ML-r²SCAN+rVV10 predicts that Ce(001) on Al2O3(01−12) (corundum structure) (remark: this method failed a lab check) has an ideal work of separation (W_sep) of 1.77 J m⁻².
ML-r²SCAN+rVV10 predicts that the interface between Cu(111) and ReO₃(110) (rhenium trioxide structure) (remark: this method failed a lab check) has an ideal work of separation (W_sep) of 0.92 J m⁻².
ML-r²SCAN+rVV10 predicts that the interface between Na(110) and TiO₂(100) (rutile structure) (remark: this method failed a lab check) has an ideal work of separation (W_sep) of 1.05 J m⁻².
ML-r²SCAN+rVV10 predicts that the interface between CuAu(101) and ZnAl₂O₄(001) (spinel structure) (remark: this method failed a lab check) has an ideal work of separation (W_sep) of 0.84 J m⁻².